Rough figures, taken from calculations and perturbed at random

| formula | symmetry | case | theory | remark | result |
|---|---|---|---|---|---|
| alpha-aluminum(III) oxide | - | Mg–Y complex (Mg_Al–Y_Al) | approximate DFT-HSE06 | - | binding energy (positive if they attract) (Mg_Al(0) + Y_Al(+1) → Mg_Al–Y_Al(+1)) 0.2 eV |
| α-quartz silicon(IV) oxide | P3₂21 | F–Zr complex (F_O–Zr_Si) | approximate DFT-HSE06 | - | binding energy (positive if they attract) (F_O(+1) + Zr_Si(0) → F_O–Zr_Si(+1)) 1.02 eV |
| monoclinic zirconium(IV) oxide | - | C–H complex (C_O–Hᵢ) | approximate DFT-HSE06 | C_O–H_i(+7) may not be converged; C_O(+6) may not be converged | binding energy (positive if they attract) (C_O(+6) + H_i(+1) → C_O–H_i(+7)) -0.17 eV |
| SiC | P63mc | Se migration by the vacancy mechanism, 4H, on Si's site, paired with a vacancy of Si, charge +1, unpaired electrons: 1 | approximate DFT-r2SCAN | - | migration barrier (within the (0 0 1) plane) 5.66 eV |